Estimates for ideal, clean interfaces

Ti₉Se₂(100) on top of Nb₃B₄(001) / estimated r2SCAN+rVV10 / work of separation (WoS) 4.5 J m-2
MnIr(112) on top of cubic C(111) / estimated r2SCAN+rVV10 (remark: this method failed a lab check: work of separation) / work of separation (WoS) 4.2 J m-2
AlAs(111)A on top of NaTmS₂(0001) / estimated r2SCAN+rVV10 / work of separation (WoS) 0.8 J m-2
Pnma PbCl2(100) on P42/mnm GeO2(100) / estimated r2SCAN+rVV10 / work of separation (WoS) 0.5 J m-2
NiTe₂(0001) on top of Sn(100) / estimated r2SCAN+rVV10 / work of separation (WoS) 0.7 J m-2
YB₄(100) on top of Zr₅Ge₃(0001) / estimated r2SCAN+rVV10 / work of separation (WoS) 3.3 J m-2
Ta(111) on top of Rb₂O(111) / estimated r2SCAN+rVV10 (remark: this method failed a lab check: work of separation) / work of separation (WoS) 2.1 J m-2
SnSe(111) (Cmcm) on top of Ca₂SnO₄(010) / estimated r2SCAN+rVV10 / work of separation (WoS) 1.1 J m-2